formula & space group & method & remark & result \\
\hline
crystalline IrTa in contact with a-HfSiO₄ & - & ML-DFT-r2SCAN & a learned potential made the glass; this method failed a lab check & effective workfunction Φ_eff 4.53 eV \\
BIBO & Cm & ML-DFT-r2SCAN & without LO-TO splitting & top zone-centre optical mode 1430 1/cm \\
In₀.₆₈₇₅Ga₀.₃₁₂₅As/Hg₀.₉₃₇₅Cd₀.₀₆₂₅Se interface on GaAs(001) & - & ML-HSE06 with spin–orbit coupling & this method failed a lab check & CBO (second layer relative to the first layer) -0.72 eV \\
TbHg(100)/Hf₂S(0001) interface & - & ML-r2SCAN+rVV10 & this method failed a lab check & interfacial work of separation 3.23 J/m² \\
Au(111) deposited on SrTiO₃(110) & - & ML-r2SCAN+rVV10 with HSE06 band edges & this method failed a lab check & φ_Bn 0.60 eV \\
amorphous Zr58Hf18Nb17Bi7 oxide & - & ML-r2SCAN+rVV10 & a learned potential made the glass & formation energy per atom -3.40 eV atom⁻¹ \\
Sc₅Bi₄S & I4/mmm & ML-PBEsol with spin–orbit coupling & - & electrical resistivity at 300 K 64 μΩ·cm \\
LiCdPuO5 & C2/c & ML-DFT-r2SCAN & - & effective mass (holes) 3.13 mₑ \\